However they are worded, all statements below give machine-learned estimates of the named method's results, not calculations or measurements. Some random noise has been added.

In the case of a vanadium interstitial defect adjacent to the O vacancy in cubic Sc2O3, the binding energy Eb (neutral defects, energy cost of separating the pair) from ML-HSE06 is 0.6 eV.
This section concerns vanadium in an interstitial position next to an O self-interstitial in cubic yttrium sesquioxide (Ia3̄, no. 206), whose binding energy of the complex (energy released on pairing) for neutral defects in ML-HSE06 is about 5.1 eV.
When a pair made of a substitutional Br dopant and a substitutional F dopant in cubic diamond (carbon) is treated with ML-HSE06, the binding energy (positive if they attract) (between neutral defects) is about 6.43 eV.
In ML-HSE06, the E_b (neutral defects, positive means attraction) associated with a vacancy of O next to F on O's site in tetragonal SrTiO3 (I4/mcm) is 0.2 eV.
Q: What is the ML-HSE06 E_bind (neutral defects, positive means attraction) for the Sc_i–Mg_Ge pair in tetragonal germanium oxide? A: 5.3 eV.
Based on ML-HSE06, the association energy for neutral pair from neutral constituents (positive means attraction) for Ba on Zr's site next to Sb on Zr's site in monoclinic ZrO2 (P21/c) is estimated at 4.6 eV.
Within ML-HSE06, the binding energy of the complex for neutral pair from neutral constituents (positive = bound) for the vacancy–nickel complex (V(Cd)–Ni(i)) in CdTe comes to 2.9 eV.
In the case of Sr on Zr's site next to interstitial Mn in monoclinic ZrO2 (P21/c), the binding energy (positive if they attract) (between neutral defects) from ML-HSE06 is 5.2 eV.
The ML-HSE06 result for the binding energy Eb (neutral defects, positive means attraction) of a pair made of a silver interstitial defect and nitrogen substituting for oxygen (Ag(i)–N(O)) in quartz (SiO2) (P3221, #154) is 4.92 eV.
Result for a Cl–N defect pair (Cl<sub>i</sub>–N<sub>i</sub>) in tetragonal STO, ML-HSE06 level, binding energy (positive if they attract) (between neutral defects): 1.1 eV.
We report the ML-HSE06 complex binding energy (positive = bound) for neutral pair from neutral constituents for a pair made of an interstitial chromium atom and carbon substituting for oxygen in baddeleyite (ZrO$_{2}$) as 5.01 eV.
Density functional theory with ML-HSE06 puts the binding energy (positive if they attract) (between neutral defects) for the (Br(C) + Cd(C)) complex in diamond (C) at 4.6 eV.
Using ML-HSE06, we find that the binding energy (drop in energy from two distant neutral defects to one neutral pair) for a defect pair in 1L WSe2 with Zr occupying one W site next to an empty W lattice site is 0.6 eV.
